Output of a DFT surrogate for possibly hypothetical materials:

Task: estimate the ML-r²SCAN+rVV10 result for a Pt3Sn (111)/V2C (111) (ζ-Fe2N type) stack (remark: this method failed a lab check).
Answer: work of separation 3.6 J/m²

Task: estimate the ML-r²SCAN+rVV10 result for Ir(111) on Ti-ended Ti2SC(0001) (211 MAX structure) (remark: this method failed a lab check).
Answer: work of separation 6.0 J/m²

Q: What does ML-r²SCAN+rVV10 give for a Pt3Sn (111)/W-terminated WC (0001) (tungsten carbide type) stack (remark: this method failed a lab check)?
A: The work of separation is 4.7 J/m².

Task: estimate the ML-r²SCAN+rVV10 result for a CuZn (110)/TiSi2 (010) (C54 structure) stack (remark: this method failed a lab check).
Answer: work of separation 2.7 J/m²